Surrogate-model predictions

formula, functional, remark, work of separation per unit area [J m⁻²]
Fm-3m HfC(100) on R-3 SbI3(10-11), ML-predicted r2SCAN+rVV10, this method failed a lab check: work of separation, 0.57
P-421m BaTe3(100) on P-3m1 La2O3(0001), ML-predicted r2SCAN+rVV10, -, 0.4
cubic ThN(111) on rhombohedral AgScO2(0001), ML-predicted r2SCAN+rVV10, this method failed a lab check: work of separation, 2.3
cubic YNi2(111) on monoclinic NbAs2(10-1), ML-predicted r2SCAN+rVV10, -, 2.86
Fm-3m Cu(111) on Pm-3m CoAl(110), ML-predicted r2SCAN+rVV10, -, 3.58
cubic Co2MnGa(110) on hexagonal AgCoO2(10-10), ML-predicted r2SCAN+rVV10, this method failed a lab check: work of separation, 2.23
cubic LiCl(100) on tetragonal LaCuOS(001), ML-predicted r2SCAN+rVV10, -, 0.53
tetragonal MnPd(110) on orthorhombic MoO3(100), ML-predicted r2SCAN+rVV10, this method failed a lab check: work of separation, 1.8